Neural-network predictions (not simulated directly):

Calculations on a (100) slab of silver vanadium fluoride (Ag2VF6) [P4_2/mnm] with ML-r2SCAN yield an estimated surface bandgap E_g of 0.96 eV.